Estimates, from a fitted model

# ML-estimated heat conductivity [W/(m K)]; ML-estimated bulk modulus B [GPa]; ML-estimated rigidity modulus [GPa]; ML-estimated enthalpy of formation ΔH_f [eV/atom]; ML-estimated volume per atom [Å³]
Al₂P, 36 74 42.7 -0.37 18.69
MgGe₇, 16 66 39.3 -0.02 20.4
Ca₃SbFe₃Ge₂O₁₄, 2.0 106 31.1 -2.26 12.72
Cd0.82Be0.18Te, 1.7 44.8 16.5 -0.48 31.2
CuLi₂SiO₄, 4.9 95 49.7 -2.36 10.06
CaNi1.91Co0.09As2, 23 80 40.4 -0.67 16.44
Bi₀.₅₅Sb₀.₄₅, 11 36.3 16.5 -0.03 33.4
Mn₃Si₂Se₆, 3.1 35.8 19.4 -0.71 22.9